Estimated by a model fitted to DFT

Formula; System; Method; Remark; Thermodynamic 0/-1 level above the valence band [eV]
bulk 2H-WSe2; In at a site normally held by W paired with N on the Se sublattice at nearest-neighbour distance; estimated HSE06; shallow levels aren't counted; 0.29